Im-3m W(110) on I-43d Bi4Ge3O12(110) was studied in ML-r2SCAN+rVV10 with HSE06 band edges (remark: this method failed a lab check), where its Schottky barrier height for electrons equals 1.8 eV.
Within ML-DFT (r2SCAN), a-CoNbPN (atomic ratio Co:Nb:P:N = 41:6:9:44) (remark: a learned potential made the glass) is found to have a mass per unit volume of 6.0 g/cm3.
Within ML-DFT (r2SCAN), BeAs2O6 in P42/mnm is found to have a compression modulus of 233 GPa.
Within ML-DFT (r2SCAN), V4CoIr3 in I4/mmm is found to have a compression modulus of 260 GPa.
Within ML-DFT (r2SCAN), a-Si–Al–Mg–O (18.4 at.% Si, 15.8 at.% Al, 2.6 at.% Mg and 63.2 at.% O) (remark: a learned potential made the glass) is found to have a static dielectric constant of 5.8.
The point defect V_O× in YCa7O8 in Fm-3m, #225 (μ_O at the O-rich limit) was studied in ML-r2SCAN+rVV10, where its formation energy equals 7.1 eV.
a Ba0.5Sr0.5TiO3/YGa0.5In0.5O3 heterostructure on a (001) LaScO3 substrate was studied in an ML model of a dielectric-dependent hybrid + SOC (remark: this method failed a lab check), where its Ev(first layer) - Ev(second layer) equals 0.5 eV.
Within ML-DFT (r2SCAN), Cu3V6La9Ge8 in P1, #1 is found to have an estimated bandgap of 0.0 eV.
Within ML-DFT (r2SCAN), the (101) facet of SnZn4S6 in C222, #21 (from the bulk band edges) is found to have a VBM depth below vacuum of 6.4 eV.
Ge14H26N2O10 in R3 was studied in ML-r2SCAN+rVV10, where its average electron effective mass equals 1.3 mₑ.
The (31-1) surface of Ti2V3N4 in C2/m was studied in ML-DFT (r2SCAN), where its WF equals 3.2 eV.
ZrCr2 on CdSe(0001) was studied in ML-r2SCAN with HSE06 band edges (remark: this method failed a lab check), where its Schottky barrier height for electrons equals -0.5 eV.
a-In–Mg–Sn–Sr–O (20.2 at.% In, 9.7 at.% Mg, 8.9 at.% Sn, 1.6 at.% Sr and 59.5 at.% O) was studied in ML-r2SCAN+rVV10 (remark: a learned potential made the glass), where its mass per unit volume equals 6.1 g/cm3.
PbSiS4 in P2/c, #13 was studied in ML-hybrid DFT (HSE06), where its estimated bandgap equals 1.4 eV.
B and Pt on each other's sites in AgBPdPt in Imma (charge: 0) was studied in ML-DFT (r2SCAN), where its energy required to interchange two atoms on nearby lattice sites equals 3.0 eV.
Within ML-DFT (r2SCAN), amorphous SiO2/HfO2 with a mixed-oxide dipole layer (50% Mo, 50% Ta) (remark: a learned potential made the glass; this method failed a lab check; the HfO2 is largely crystalline) is found to have a ΔVth of -0.29 V.
Within ML-r2SCAN+rVV10, a-GeAsSbSe (atomic ratio Ge:As:Sb:Se = 61:15:11:13) (remark: a learned potential made the glass) is found to have a formation energy per atom of 0.1 eV per atom.
Within ML-r2SCAN+rVV10, K (110) on an olivine-type BeAl2O4 (100) substrate (remark: this method failed a lab check) is found to have a work of separation of 1.0 J/m².
a-SbSeS (atomic ratio Sb:Se:S = 53:11:36) was studied in ML-DFT (r2SCAN) (remark: a learned potential made the glass), where its static dielectric constant equals 27.
Within ML-DFT (r2SCAN), GaNbB4 in Fmm2, #42 is found to have a compression modulus of 214 GPa.
Within ML-DFT (r2SCAN), CoZrMoNb amorphous alloy (atomic ratio Co:Zr:Mo:Nb = 67:21:8:4) (remark: a learned potential made the glass) is found to have a formation energy per atom of 0.0 eV per atom.
A neutral Si vacancy in La3Pd5Si in Imma (Si-rich) was studied in ML-r2SCAN+rVV10, where its formation energy equals 2.3 eV.
Bi5Tl7 in Pm-3m, #221 was studied in ML-r2SCAN+rVV10, where its formation energy from the elements equals 0.0 eV per atom.
Sn2InON3 in P2/m, #10 was studied in ML-DFT (r2SCAN), where its static relative permittivity equals 16.
The (110) facet of rock-salt neodymium monotelluride was studied in ML-DFT (r2SCAN), where its WF equals 2.9 eV.
Within ML-r2SCAN+rVV10, Rb4Ce4Ti3SnSe16 in P4/nbm is found to have a mean κ_lat at 300 K with no phonon–isotope scattering (r2SCAN phonon BTE) of 0.7 W/m·K.
Within ML-DFT (r2SCAN), the point defect V_Si× in Hf4Ge3Si in P21/m, #11 (μ_Si at the Si-rich limit) is found to have a formation energy of 2.3 eV.
Ca2Ge3O8 in P21/c, #14 was studied in ML-r2SCAN0 (remark: without LO-TO splitting), where its ω_max(Γ) equals 890 1/cm.
Within ML-r2SCAN+rVV10, the dilute point defect B_Te in tellurium (Te) in Cmce, #64 is found to have a solution energy referenced to the solute's elemental chemical potential of 2.2 eV.
Within ML-DFT (r2SCAN), Ti3AlC2/3C-SiC (110) is found to have an interfacial energy per unit area (γ_int) of 0.0 J/m².
Within ML-r2SCAN+U+rVV10, the (100) surface of Dy2V2O7 in Fd-3m is found to have an E_surf of 1.5 J/m².
Within ML-r2SCAN+rVV10, a-Sn–Nb–In–O (16.5 at.% Sn, 12.7 at.% Nb, 2.5 at.% In and 68.4 at.% O) (remark: a learned potential made the glass) is found to have an elastic modulus of 103 GPa.